According to ML-r²SCAN0, KCa3Al3Ge3O14 [Cm] has a volume of 14 Å³ per atom.
At the ML-r²SCAN level, CuSnTeO6 [C2/c] (at a temperature of 300 K) shows a median speed (heat carriers) of 2.8 km/s.
At the ML-r²SCAN level, TiZn6In2 [C2/m] shows an elastic constant (C33) of 117 GPa.
According to ML-r²SCAN, PdPtSi2 [Pmn21] has an elastic constant (C13) of 124 GPa.
According to ML-r²SCAN+rVV10, C7H11ClAs2O2S [P-1] has a hole density of states mass of 7 m_e.
According to ML-r²SCAN, AuNaAl2S4 [R3m] has a hole Frohlich coupling of 1.6.
According to ML-DD-RSH-CAM, Si on P's site in CdP2 [P43212] (remark: further charges may be stable) has a transition level below conduction band (0/-1) of 1.4 eV.
At the ML-r²SCAN level, Sc3Rh2Al [P4/mmm] shows a mean interband ε2 from 800 to 2500 nm of 33.